Calculated results with some random noise added

{"formula": "baddeleyite-type HfO₂", "case": "Mg substitutional on Hf neighboring a Lu substitutional on Hf (Mg(Hf)–Lu(Hf))", "xc": "approximate HSE06", "binding energy Eb (Lu(Hf)⁻¹ + Mg(Hf)⁻² -> (Lu(Hf)-Mg(Hf))⁻³, > 0 is attractive) [eV]": -0.45}
{"formula": "θ-Al2O3", "sg": "C2/m", "case": "Si on Al's site next to a vacancy of O", "xc": "approximate HSE06", "binding energy Eb (Si(Al)⁰ + V(O)⁰ -> (Si(Al)-V(O))⁰, > 0 is attractive) [eV]": 1.26}
{"formula": "4H-SiC", "case": "F at an interstitial site neighboring a Be substitutional on Si (Fᵢ–Be(Si))", "xc": "approximate HSE06", "remark": "the host may rearrange around Be_Si–F_i(+1); Be_Si–F_i can rearrange into a lower defect", "binding energy Eb (Be(Si)⁰ + Fᵢ⁺¹ -> (Be(Si)-Fᵢ)⁺¹, > 0 is attractive) [eV]": 2.76}
{"formula": "monoclinic ZrO₂", "case": "F at an interstitial site neighboring a Ge substitutional on Zr (Fᵢ–Ge(Zr))", "xc": "approximate HSE06", "remark": "Ge_Zr–F_i can rearrange into a lower defect; F_i can rearrange into a lower defect", "binding energy Eb (Ge(Zr)⁻² + Fᵢ⁻¹ -> (Ge(Zr)-Fᵢ)⁻³, > 0 is attractive) [eV]": -0.29}
{"formula": "hexagonal GaN", "case": "Mn substitutional on Ga neighboring a Be substitutional on Ga (Mn(Ga)–Be(Ga))", "xc": "approximate HSE06", "binding energy Eb (neutral defects, > 0 is attractive) [eV]": 1.19}